Crystal, Method, Remark, Elastic modulus [GPa]
glassy SiBAlOx (Si:B:Al = 88:9:3), ML-r2SCAN+rVV10, a learned potential made the glass, 62
amorphous Ti45W26Zr29, ML-r2SCAN, a learned potential made the glass; the modulus is about 15% above a fully relaxed glass's, 89
amorphous Ni48Si36Ba16 oxynitride with 50% N, ML-r2SCAN+rVV10, a learned potential made the glass, 88
amorphous Ti68Al32 oxide, ML-r2SCAN+rVV10, a learned potential made the glass, 136